Estimates from a network trained on simulations for real and hypothetical materials (not calculations):

With ML-r²SCAN+U, we obtain for Gd1 O6 Pt1 Sb1 in P-31c (remark: without LO-TO splitting) a highest-frequency Γ mode without LO–TO splitting of 702 cm^-1.
Calculations on F6 In1 Sb2 in C2 with ML-r²SCAN+U (remark: without LO-TO splitting) yield a highest-frequency Γ mode without LO–TO splitting of 512 cm^-1.
With ML-DFT-r2SCAN, we obtain for As1 Cs2 F1 O3 in Pnma (remark: without LO-TO splitting) a highest-frequency Γ mode without LO–TO splitting of 932 cm^-1.
With ML-DFT-r2SCAN, we obtain for PbFCl-type NdSF (remark: without LO-TO splitting) a highest-frequency Γ mode without LO–TO splitting of 349 cm^-1.
Calculations on NaAl2(PO4)2F·4H2O in Pba2 with ML-r²SCAN+rVV10 (remark: without LO-TO splitting) yield a highest-frequency Γ mode without LO–TO splitting of 3601 cm^-1.
With ML-r²SCAN+rVV10, we obtain for Li1 Sm2 Te5 Y1 in Fddd (remark: without LO-TO splitting) a highest-frequency Γ mode without LO–TO splitting of 239 cm^-1.
With ML-r²SCAN+U, we obtain for Al2 Ba4 Ni3 O15 Te1 in P321 (remark: without LO-TO splitting) a highest-frequency Γ mode without LO–TO splitting of 812 cm^-1.
Calculations on Bi2 Co1 Mn1 O6 in C2/c with ML-r²SCAN+U (remark: without LO-TO splitting) yield a highest-frequency Γ mode without LO–TO splitting of 634 cm^-1.
With ML-DFT-HSE06, we obtain for Po1 Ru2 S6 in I-43d (remark: without LO-TO splitting) a highest-frequency Γ mode without LO–TO splitting of 416 cm^-1.
With ML-r²SCAN+rVV10, we obtain for As5 Hf1 Se1 Zr1 in Pm (remark: without LO-TO splitting) a highest-frequency Γ mode without LO–TO splitting of 266 cm^-1.
With ML-PBE0, we obtain for Ac1 O3 Sm1 in Pnma (remark: without LO-TO splitting) a highest-frequency Γ mode without LO–TO splitting of 590 cm^-1.
With ML-DFT-r2SCAN, we obtain for ScAu3B4 in P4/mmm (remark: without LO-TO splitting) a highest-frequency Γ mode without LO–TO splitting of 969 cm^-1.
Calculations on calcium metavanadate in C222 with ML-DFT (LDA) (remark: without LO-TO splitting) yield a highest-frequency Γ mode without LO–TO splitting of 1003 cm^-1.
With ML-r²SCAN+rVV10, we obtain for Ba1 Si1 Sr1 Te4 in P21/m (remark: without LO-TO splitting) a highest-frequency Γ mode without LO–TO splitting of 357 cm^-1.
With ML-DFT-r2SCAN, we obtain for Bi4 Se8 Si1 in F-43m (remark: without LO-TO splitting) a highest-frequency Γ mode without LO–TO splitting of 345 cm^-1.
Calculations on Hf1 In2 La2 O10 Sr2 in Pca21 with ML-DFT-r2SCAN (remark: without LO-TO splitting) yield a highest-frequency Γ mode without LO–TO splitting of 705 cm^-1.